Surrogate-model predictions

Formula  Functional  Remark  Work of separation [J/m²]
film of CaAl4O7(100) (C2/c) on CuAlTe2(001) (I-42d)  ML-estimated r2SCAN+rVV10  -  0.46
film of CuAu(101) (P4/mmm) on NaBr(100) (Fm-3m)  ML-estimated r2SCAN+rVV10  this method failed a lab check: work of separation  0.47
film of Ti3O(0001) (P-31c) on Na3P(10-10) (P6_3/mmc)  ML-estimated r2SCAN+rVV10  this method failed a lab check: work of separation  1.25
film of Ag3Sn(001) (Pmmn) on Pm(0001) (P6_3/mmc)  ML-estimated r2SCAN+rVV10  -  2.4
rutile-structured MgF2(110) covered by Tl(0001)  ML-estimated r2SCAN+rVV10  this method failed a lab check: a work of adhesion's change between two substrates  0.36
film of Sc4C3(100) (I-43d) on K2PtCl4(001) (P4/mmm)  ML-estimated r2SCAN+rVV10  -  2.05
film of Ag(111) (Fm-3m) on GeO2(100) (P4_2/mnm)  ML-estimated r2SCAN+rVV10  this method failed a lab check: work of separation  0.66
film of Li2O(111) (Fm-3m) on CaO2(001) (I4/mmm)  ML-estimated r2SCAN+rVV10  -  0.44
film of NbGe2(10-10) (P6_222) on NbN(10-10) (P-6m2)  ML-estimated r2SCAN+rVV10  -  2.04
C2/c BiVO4(11-1) on P-3m1 Ho2O2Se(0001)  ML-estimated r2SCAN+rVV10  -  0.85
R-3c PrAlO3(11-20) on P31c Ge3N4(10-10)  ML-estimated r2SCAN+rVV10  -  2.09
I4/mcm Ta2Ni(110) on Pbcn V2C(010)  ML-estimated r2SCAN+rVV10  -  5.6